A fitted model's guesses for materials that may not exist (not first-principles results):

When CsNb3SO2 (P1, no. 1) is calculated with ML-r2SCAN+D4, the estimated band gap is 0.0 eV.
When the rutile ruthenium dioxide (100)/cubic carbon(111) interface is calculated with ML-r2SCAN+rVV10 with HSE06 band edges (remark: this method failed a lab check), the Ec − EF at the interface is 4.3 eV.
We ran ML-r2SCAN on intermetallic SrAgAl (Pnma, no. 62) and found that its bulk modulus B0 is 47 GPa.
When the (01-12) surface of intermetallic Ir3Zn2 (R-3m, no. 166) is calculated with ML-r2SCAN, the surface energy γ is 1.9 J/m2.
We ran ML-r2SCAN+rVV10 with HSE06 band edges on the indium(101)/Ca-ended calcium titanate (010) interface and found that its Ec − EF at the interface is 0.7 eV.
When intermetallic Nb14InSn (Cmmm, no. 65) is calculated with ML-r2SCAN, the bare plasma frequency ωpl is 4.1 eV.
We ran ML-r2SCAN+rVV10 on the (211) surface of Li2WO4 (I-4) and found that its ionization potential (IP) is 7.5 eV.
When amorphous 73.4HfO2·26.6Ta2O5 is calculated with ML-r2SCAN (remark: a learned potential made the glass), the zero-frequency dielectric constant is 19.
We ran ML-r2SCAN on the (031) surface of intermetallic MgFeAl2 (Immm, no. 71) and found that its WF is 3.8 eV.
When MgBeInAsS2 (P63mc) is calculated with ML-r2SCAN+rVV10, the bulk modulus B0 is 68 GPa.
When lithium chromium vanadium selenide (Li2CrV2Se6) (P-3m1, no. 164) is calculated with ML-r2SCAN, the modulus of elasticity in shear is 27 GPa.
When Cu2BeSiSe4 (I-42m, no. 121) is calculated with ML-r2SCAN+rVV10, quasi-harmonic to first order, the direction-averaged linear expansion coefficient αL(300 K) computed with the r2SCAN functional is 9 ppm/°C.